Estimates, from a fitted model

Table. ML-estimated bulk modulus B [gigapascals].
TmNbTe6P6O31 | 44
SmVS4 (samarium vanadium sulfide) | 57
CsOMnN [#62] | 35
C2GeHf3 | 200
Ni6Sb2Os | 190
Ca0.96Sr0.04CO3 | 70
intermetallic ZrWFe | 190
Eu4Zn3SnSb6 (europium zinc tin antimonide) | 44
MgMnS3 (magnesium manganese sulfide) | 67
YBrO | 43
Cs2Mg(CO3)2 | 40
Mg0.62Co2.38O4 | 210
Na3Sb20 | 31
Gd0.04Bi0.96FePO | 65
RbAl3F10 (rubidium aluminum fluoride) [#186] | 57
GeMoO4 | 220
NdMn1.62Co0.38Si2 (neodymium manganese cobalt silicide) | 110
Cd5Tl6O12 (cadmium thallium oxide) | 100
intermetallic Mn3Fe | 120
SeClO | 14
As2S5O10 | 15
BeAs2Ge | 78
Sr2Ca3Fe10As10 (strontium calcium iron arsenide) | 65
DyTmH6 (dysprosium thulium hydride) | 80
SbSe | 40
Nb3Cl10 (niobium chloride) | 20
Ba4B3Cl2 | 29
TlCo2Te2 (thallium cobalt telluride) [#139] | 36
CuSnO3 (copper tin oxide) | 90
O4SiTm | 180
intermetallic Y5Pd2Al4 | 78
HS2O7 | 14